Estimated by a model fitted to DFT

Crystal, System, Method, Remark, (+1/0) level relative to the valence band maximum [eV]
4H-silicon carbide, Sn–Mg defect pair (Sn_Si–Mg_Si), surrogate HSE, shallow levels aren't counted, 0.27